# Output of a DFT surrogate for materials that may not exist

Within ML-DFT-r2SCAN, ScGa/H-terminated diamond(111) is found to have an interface energy of 0.29 J/m².
Within ML-r2SCAN with HSE06's shift, glassy Si35Al5.7O20.8N38.5 (remark: a learned potential made the glass; this method failed a lab check) is found to have an estimated Tauc gap of 4.97 eV.
Within ML-r2SCAN with HSE06 band edges, a native Be interstitial in beryllia (BeO) [P63mc, hexagonal] (remark: further charges may be stable) is found to have a transition level above valence band (+1/0) of 6.78 eV.
MgTe/Hg0.25Zn0.0625Cd0.6875Te on CdTe(110) was studied in ML-HSE06 with spin–orbit coupling (remark: this method failed a lab check), where its hole barrier from the first layer into the second equals -0.82 eV.